A fitted model's guesses for materials that may not exist:

When tetragonal LiCaPF8 in P42/nmc is calculated with ML-HSE06, the predicted energy gap is 9.44 eV. We ran ML-r2SCAN+U on orthorhombic Li2InCsO4 in Imm2 and found that its CBM effective mass is 0.65 m_e. When cubic Y2O3 (110) on top of hexagonal MoSe2 (0001) is calculated with ML-r2SCAN+rVV10 with HSE06 band edges, the valence-band offset (Y2O3 minus MoSe2) is -0.94 eV. When rhombohedral Gd3Zr2 in R-3m is calculated with ML-r2SCAN, the K_0 is 49.0 GPa. When amorphous TeMgYOx (Te:Mg:Y = 76:20:4) is calculated with ML-r2SCAN+rVV10 (remark: a learned potential made the glass), the mass density is 5.24 g/cm3. When tetragonal Y2Ta4Mn2Pd9 in I4/mmm is calculated with ML-r2SCAN, the K_0 is 154 GPa. We ran ML-r2SCAN on C49-TiSi2/CdSe (000-1) and found that its γ_int is 0.25 J m-2. We ran ML-r2SCAN with HSE06 band edges on Os/ZnO (000-1) (remark: this method failed a lab check) and found that its n-SBH is 0.06 eV.